Surrogate-model predictions (not calculations).

ML-r2SCAN+rVV10 run on Ca2 La1 O6 Ta1 (No. 2) finished: bulk modulus = 140 GPa
ML-r2SCAN run on Al1 O3 Ti6 (No. 107) finished: bulk modulus = 173 GPa
ML-PBEsol run on Bi2 Cd1 Ir2 Sr1 (No. 115) finished: bulk modulus = 90 GPa
ML-r2SCAN+U+rVV10 run on Au2 O4 Zn1 (No. 141) finished: bulk modulus = 84 GPa
ML-r2SCAN run on Ba4 Cu3 F29 Fe3 Y3 (No. 14) finished: bulk modulus = 65 GPa
ML-r2SCAN+U run on MnAu2 (Pnnm) finished: bulk modulus = 125 GPa
ML-r2SCAN run on Al2 As3 Ga1 (No. 156) finished: bulk modulus = 74 GPa
ML-r2SCAN run on Ag1 Ca5 Pd4 (No. 123) finished: bulk modulus = 54 GPa
ML-r2SCAN run on Ca1 La1 Mg1 Y1 (No. 99) finished: bulk modulus = 28.2 GPa
ML-r2SCAN run on CaY4Mg2In (I4mm) finished: bulk modulus = 41.5 GPa
ML-r2SCAN+D4 run on Be2 Mg2 Ni7 S16 Se3 (No. 148) finished: bulk modulus = 81 GPa
ML-r2SCAN run on Ti4Fe3Ru (P4/mmm) finished: bulk modulus = 196 GPa
ML-r2SCAN run on Nb2 Tc1 Zr1 (No. 71) finished: bulk modulus = 178 GPa
ML-LDA run on Ca4 In1 Zn3 (No. 10) finished: bulk modulus = 39.7 GPa
ML-r2SCAN+rVV10 run on Dy5 Se2 (No. 44) finished: bulk modulus = 63 GPa
ML-r2SCAN run on Be1 Cd2 Mg1 S4 (No. 82) finished: bulk modulus = 68 GPa